Estimates, from a fitted model

For each compound: ML-estimated Debye temperature θ_D [K]; ML-estimated bulk modulus [GPa]; ML-estimated thermal conductivity κ [W/(m K)]; ML-estimated linear thermal expansivity [10⁻⁶/K]
Ni6Ge7N3 = 374, 150, 22.5, 13
ZrHf2Al3CoAs4 = 353, 120, 6.1, 10
LaOBe (#62) = 402, 100, 17.1, 10
TbCu4Au = 269, 130, 25.9, 15
Ba2Sr2Fe2P4O = 278, 56, 1.85, 14
YbAgFe4 = 288, 110, 13.4, 13
AlFe2Rh6Au2 = 303, 220, 19.5, 11
Ti3Al0.66Ga0.34 (#194) = 467, 110, 7.0, 10
Bi1.2Pb0.8Pd = 146, 63, 14.2, 18
Sr2CuTe0.51W0.49O6 = 394, 130, 2.14, 11
Ce0.94Dy0.06O2 = 451, 200, 9.1, 11
Cr3Sb (#82) = 363, 110, 5.9, 13
TmSi3Cu = 419, 110, 23.4, 11
Mg2Nb2O7 (#227) = 573, 160, 2.00, 9
Ni8O3 = 389, 180, 23.3, 13
TbSbPt = 251, 110, 3.00, 10